Surrogate-model predictions for known or invented materials:

We ran ML-r²SCAN on CsSeO$_3$F (P2$_1$/c, No. 14) (temperature: 300) and found that its average lattice thermal conductivity κ$_L$ at 300 K without isotope scattering (Boltzmann transport equation, r2SCAN) is 0.51 W/(m·K).

We ran ML-r2SCAN+rVV10 on germanium diphosphide (GeP$_2$) (Pbam, No. 55) (at 300 kelvin) and found that its lattice thermal conductivity without isotope scattering is 23.8 W/(m·K).

When CaSb$_3$O$_6$ (C2/m, No. 12) is calculated with ML-r2SCAN, quasi-harmonic to first order, the average linear CTE at 300 K (r2SCAN) is 10.5 ppm/°C.

When Cs$_2$GaF$_5$ (P3$_2$21, No. 154) is calculated with ML-r2SCAN+U, the m$_h$* is 29.3 m_0.

We ran ML-r2SCAN+rVV10 on C20H20N4O6S2 (P-1) and found that its electron effective mass is 6.8 m_0.

We ran ML-r²SCAN on LaMgPt (20$\bar{2}$1) (P$\bar{6}$2m, No. 189) and found that its E$_{vac}$ − E$_F$ is 3.01 eV.

When LiCuMn3Te4 (Pna21) is calculated with ML-r²SCAN, the ΔH$_f$ is -0.58 eV per atom.

We ran ML-r2SCAN+rVV10 on SbPSe$_4$ (0 1 0) (I222, No. 23) (from the bulk band edges) and found that its ionisation energy is 5.72 eV.

When La$_4$Ti$_3$O$_{12}$ (0001) covered by NbGe$_2$ (0001) is calculated with ML-r2SCAN+rVV10 with HSE06 band edges (remark: this method failed a lab check), the n-type Schottky barrier is 0.62 eV.

We ran ML-r2SCAN+rVV10 on a-WO$_x$N$_y$ (O:N = 74:26) (remark: a learned potential made the glass) and found that its Young modulus is 70 GPa.

When lanthanum chloride molybdate (LaMoO$_4$Cl) (P2$_1$/c, No. 14) is calculated with ML-HSE06, the estimated band-gap energy is 4.27 eV.

We ran ML-HSE06 on Ag$_5$SiO$_4$ (P2$_1$/c, No. 14) and found that its estimated band-gap energy is 1.34 eV.

We ran an ML model of a dielectric-dependent hybrid + spin-orbit coupling on YInO3/PbTiO3 on BiScO3(001) (remark: this method failed a lab check) and found that its CBM of PbTiO$_3$ relative to YInO$_3$ is -1.50 eV.

When the mercury–zinc anti-site defect pair in ordered Hg$_{0.75}$Zn$_{0.25}$S (Cmcm, No. 63) (charge: 0) is calculated with ML-r²SCAN, the ΔE for site exchange of a nearby atom pair is 0.05 eV.

We ran ML-HSE06 on NaAl$_7$O$_2$N$_6$ (P2/m, No. 10) and found that its electronic part of the relative permittivity (ε$_{el}$) is 3.62.

We ran ML-r2SCAN+rVV10 on LaMg (100) on a RbHoSe$_2$ (0001) substrate, fit 2 (remark: this method failed a lab check) and found that its W$_{sep}$ is 0.19 J/m^2.